Machine-learning estimates, not calculations

Q: What does ML-predicted r²SCAN+rVV10 give for Pm-3m Fe4N(111) on F-43m CdTe(100) (remark: this method failed a lab check: work of separation)?
A: The work of separation is 1.8 J/m2.

Task: estimate the ML-predicted r²SCAN+rVV10 result for I4/mmm Gd2BiO2(103) on C2/m CoGe(001).
Answer: work of separation 1.9 J/m2

Q: What does ML-predicted r²SCAN+rVV10 give for PdAs2(100) (Pa-3) on Hf(0001) (P63/mmc)?
A: The work of separation is 3.6 J/m2.

Q: What does ML-predicted r²SCAN+rVV10 give for Pnma SrGd2O4(001) on I41/a SrMoO4(101)?
A: The work of separation is 1 J/m2.

Task: estimate the ML-predicted r²SCAN+rVV10 result for TiO(20-1) (C2/m) on Ba2PdF6(100) (Cmce) (remark: this method failed a lab check: work of separation).
Answer: work of separation 1.6 J/m2

Task: estimate the ML-predicted r²SCAN+rVV10 result for I4/mmm Gd2BiO2(001) on I4/mcm CuAl2(101).
Answer: work of separation 2 J/m2

Q: What does ML-predicted r²SCAN+rVV10 give for SrTl(100) (Pm-3m) on ZnGa2Te4(100) (I-4) (remark: this method failed a lab check: work of separation)?
A: The work of separation is 1.4 J/m2.

Q: What does ML-predicted r²SCAN+rVV10 give for FeAs2(010) (Pnnm) on AuBr(001) (P42/ncm)?
A: The work of separation is 0.2 J/m2.